Output of a DFT surrogate for possibly hypothetical materials (not first-principles results)

KSn2I4Br (I4/mcm); ML-HSE06 hybrid DFT; estimated E_g: 2.31 eV
AuEuCrSnO6 (F-43m, No. 216); ML-HSE06 hybrid DFT; estimated E_g: 0.05 eV
IrRuP (F-43m, No. 216); ML-HSE06 hybrid DFT; estimated E_g: 0.00 eV
Li2SiB3 (R-3m, No. 166); ML-HSE06 hybrid DFT; estimated E_g: 1.75 eV
K2PtSe2 (Immm, No. 71); ML-DD-RSH-CAM with spin-orbit coupling; estimated E_g: 2.58 eV
PdRh2As2 (Ibam, No. 72); ML-HSE06 hybrid DFT; estimated E_g: 0.00 eV
yttrium borate (P2/c, No. 13); ML-HSE06 hybrid DFT; estimated E_g: 6.97 eV
Sr4Sn2PbI6Br8 (C2/m, No. 12); ML-HSE06 hybrid DFT; estimated E_g: 3.07 eV
BiSc3Ge6Se12 (R-3m); ML-HSE06+D3; estimated E_g: 1.09 eV
Mg3NbSb4Ir4Pt10 (C2/m); ML-HSE06 hybrid DFT; estimated E_g: 0.00 eV
TiZn3Fe2O13 (C2/m, No. 12); ML-HSE06 hybrid DFT; estimated E_g: 2.06 eV
KAuAsS3 (C2/m, No. 12); ML-HSE06 hybrid DFT; estimated E_g: 1.85 eV